At the ML-DFT (r2SCAN) level, TlAgUS3 in Cmcm (at 300 K) shows an isotopically pure lattice thermal conductivity of 1.01 W/(m K).